Estimates, from a fitted model

For each compound: ML-estimated band gap E_g [electron-volts]; ML-estimated volume per atom [Å^3]; ML-estimated fusion temperature [kelvins]; ML-estimated total thermal conductivity [W/(m K)]; ML-estimated modulus of compression [GPa]
strontium scandate: 5.49 12.6 2400 4.48 150
Cd1 Nd1 S6 Sn2: 1.28 22 1200 0.85 57
K2Cr4HgTe8: 0.29 29 1100 0.84 34
Cd0.19Sr0.81O: 3.91 16.1 2200 2.88 100
Cl4 O9: 4.35 16.7 230 2.36 10
Gd3.49Pr0.51S6: 2.25 23 1900 1.19 80
Ba$_{4}$InAgS$_{2.4}$Te$_{3.6}$: 1.75 33 1400 0.51 39
Na0.2K0.8AsS2: 2.29 27 700 1.01 17
CaMg1.84Zn0.16N2: 3.14 13.3 1700 5.5 110
Ca2Mg(BO3)2 [C2/m]: 7.42 10.6 1600 4.39 110
Sn$_{0.1}$Ge$_{0.9}$Se: 1.08 24 790 0.91 34
Ga1 Gd1 Mn1 Te4: 0.85 30 1200 0.98 34
CuIn$_{0.3}$Al$_{0.7}$S$_{2}$: 2.58 19.3 1400 1.96 90
Rb2CaGa2WO7: 4.03 16.4 1500 1.59 64
Cu0.22Zn1.78S2: 2.80 19.4 1600 5.4 76
InP$_{0.9}$Sb$_{0.1}$: 1.12 26 1200 14.0 66
Bi1 Nb3 O12 Sr3: 3.45 13.8 1700 1.02 120
Mn$_{0.96}$Sr$_{0.04}$Bi$_{2}$Te$_{4}$: 0.14 32 930 1.36 29
Ga5 Hg4 K1 S12: 2.53 23 1100 0.90 37
Ba2InTa0.6Sb0.4O6: 3.91 14.3 2200 3.13 150
La2 O5 Sr1 Zn1: 4.75 14.6 2000 1.93 120
BaAl2B2S7: 3.74 22 1200 1.28 33
Ba4 Br2 Ga1 I1 S4: 3.46 32 1400 0.68 33
Be1 K1 P1: 2.03 21 1400 11.7 40